Surrogate-model predictions for known or invented materials (not simulated directly).

* VCoSi/α-Ga2O3(0001): ML-r2SCAN with HSE06 band edges (remark: this method failed a lab check) ΦBn 0.52 eV
* HgB2S4 [I-4]: ML-G0W0 with spin-orbit coupling estimated electronic band gap 3.14 eV
* C22H18N4O4 [P-1]: ML-r2SCAN meta-GGA me* 6.2 m_e
* crystalline Hf3ZrC4/amorphous HfSiO4 stack, with 7 O/nm² at the interface: ML-r2SCAN meta-GGA (remark: a learned potential made the glass; this method failed a lab check) EWF 4.02 eV
* Mg2NbGe6 [C222]: ML-r2SCAN meta-GGA bulk elastic modulus 84 GPa
* SiSF8 [R3m]: ML-r2SCAN+rVV10 bulk elastic modulus 14.7 GPa
* Sr0.5Ca0.5HfO3/NaSbO3 on SrTiO3(001): an ML model of a dielectric-dependent hybrid + spin-orbit coupling (remark: this method failed a lab check) valence band offset (Sr0.5Ca0.5HfO3 relative to NaSbO3) 0.47 eV
* a-S-Ge-Sb (28 at.% Ge and 8 at.% Sb, balance S): ML-r2SCAN+D3 (remark: a learned potential made the glass) per-atom formation energy -0.27 eV/atom
* Ti2Cr2InC3 [P6_3/mmc], (21-30) slab: ML-r2SCAN meta-GGA vacuum work function 4.02 eV
* Na2HgSiSe4 [I-42m], Na vacancy, in the growth that favours it most: ML-r2SCAN+rVV10 with HSE06 band edges (remark: further charges may be stable) midgap formation energy 0.14 eV
* Sr4La6Ni3Ge2O20 [P2/c]: ML-r2SCAN meta-GGA high-frequency relative permittivity 4.40
* AgNi3S8 [R-3]: ML-r2SCAN meta-GGA formation energy from the elements -0.33 eV/atom
* Ba3Nb5O14N [P2], Mg on Nb's site: ML-DD-RSH-CAM (remark: further charges may be stable) ε(1-/0) − Ev 1.64 eV
* Y2FeRh4B4 [Fmmm]: ML-r2SCAN meta-GGA estimated electronic band gap 0.00 eV
* Hf2W3Tc2Zn [P4/mmm]: ML-r2SCAN meta-GGA ħω_p 3.58 eV
* amorphous Ti56Ga44 oxide: ML-r2SCAN+rVV10 (remark: a learned potential made the glass) density 4.40 g/cm3
* Ruddlesden-Popper SrGd2Al2O7: ML-HSE06 hybrid DFT high-frequency relative permittivity 3.83
* Pm-3m BaMoO3(111) on Fm-3m NaF(100): ML-r2SCAN+rVV10 with HSE06 band edges (remark: this method failed a lab check) ΦBn 1.83 eV
* Lu6WO12 [R-3]: ML-r2SCAN+rVV10 hole effective mass mp* 3.4 m_e
* Cu2ZnGeS4 [I-4], Cr substitutional on Cu, at the chemical potential limit most favorable to the defect: ML-r2SCAN with HSE06 band edges (remark: further charges may be stable) midgap formation energy 1.69 eV
* BeCdGe2As4 [I-4]: ML-r2SCAN+rVV10 shear modulus of elasticity 41.7 GPa
* AuGa2/Si(001), with Zr segregated at the interface: ML-r2SCAN with HSE06 band edges (remark: this method failed a lab check) ΦBn 0.43 eV
* AlPO4 [P3121], N on O's site: ML-HSE06 hybrid DFT (remark: further charges may be stable) ε(1-/0) − Ev 3.59 eV
* ordered Sr2Hf0.5Ti0.5O4 [Pbam], (201) slab: ML-r2SCAN meta-GGA surface energy per unit area 0.97 J m-2